Machine-learning estimates, not calculations

Interstitially diffusing W, q = +2 in BeO [P63mc] (wurtzite) was studied in ML-estimated r2SCAN, where its migration enthalpy equals 2.09 eV.
Within ML-r2SCAN, Mg_i in the 0 charge state in polar orthorhombic HfO2 is found to have a hopping barrier for long-range diffusion of 1.83 eV.
Within ML-predicted r2SCAN, the Mo_N–V_N complex in TaN (WC-type) is found to have an activation energy for migration of 4.76 eV.
Within estimated r2SCAN, O on the As site paired with a As vacancy [+2] in GaAs [F-43m] (zinc-blende) is found to have a migration enthalpy of 2.46 eV.
Vanadium interstitial migration in bulk 2H-MoS2 [P63/mmc, hexagonal] (2+ charge state) was studied in estimated r2SCAN meta-GGA, where its migration barrier equals 1.43 eV.
Within ML-r2SCAN, vacancy-mediated carbon diffusion in MgO [Fm-3m] (rock-salt, on Mg's site, paired with a vacancy of Mg, charge 0) is found to have an energy barrier for diffusion (excluding formation) of 2.65 eV.
Within estimated r2SCAN, Mn_int in the +2 charge state in zinc-blende GaSb is found to have a migration enthalpy of 0.57 eV.
Within surrogate HSE06, Cl_int carrying total charge -1 in Ge [Fd-3m] (diamond-cubic) is found to have a migration energy of 1.31 eV.
Within ML-HSE06, Bi migration by the interstitial mechanism in ZrO2 [P21/c] (monoclinic, charge +5) is found to have a migration barrier of 2.27 eV.
Within ML-predicted HSE06, vacancy-mediated Lu diffusion in BAs [F-43m] (zinc-blende, on B's site, paired with a vacancy of B, charge +1) is found to have a migration energy of 4.29 eV.
N(i) with charge -3 in Ga2O3 [C2/m] (β-phase) was studied in ML-HSE06, where its migration barrier equals 1.53 eV.
Within estimated HSE06, the +3 state of interstitial Ni atoms in Y3Al5O12 (garnet) is found to have a long-range migration barrier of 0.9 eV.
Within ML-estimated r2SCAN, Y migration by the vacancy mechanism in ZnO [P63mc] (wurtzite, on Zn's site, paired with a vacancy of Zn, charge -1) is found to have a migration barrier of 1.42 eV.
Interstitial Re atoms [0] in SiO2 [P3221] (α-quartz) was studied in estimated r2SCAN, where its migration enthalpy equals 1.02 eV.
As on interstitial sites with charge +1 in rhombohedral LaAlO3 was studied in ML-estimated r2SCAN, where its rate-limiting migration barrier equals 1.37 eV.
The interstitial Lu atom in the +3 charge state in ZrSiO4 (zircon-type) was studied in ML-estimated r2SCAN, where its migration barrier equals 0.99 eV.
Within ML-predicted r2SCAN, interstitial Te, q = -2 in zinc-blende ZnS is found to have a migration barrier of 1 eV.
W in interstitial configuration with charge +3 in In2O3 (bixbyite) was studied in ML-predicted HSE06, where its migration barrier equals 1.79 eV.
Within estimated r2SCAN, interstitially diffusing Br, q = +3 in zinc-blende AlAs is found to have a diffusion barrier of 1.65 eV.
Migration of interstitial gallium in LiTaO3 [R3c] (rhombohedral, charge +1) was studied in estimated r2SCAN, where its long-range migration barrier equals 1.23 eV.
Within ML-estimated HSE06, interstitial P, q = +3 in SiGe [F-43m] (ordered zinc-blende) is found to have a diffusion barrier of 1.09 eV.
Re interstitial [+2] in θ-Al2O3 was studied in surrogate r2SCAN, where its energy barrier for diffusion (excluding formation) equals 1.16 eV.
Vacancy-mediated chlorine diffusion in GaN [P63mc] (wurtzite, on N's site, paired with a vacancy of N, charge +3) was studied in estimated r2SCAN, where its migration enthalpy equals 3.86 eV.
Within ML-estimated r2SCAN, the +2 state of Nb atom at an interstitial site in CdTe (zinc-blende) is found to have a migration barrier of 1.15 eV.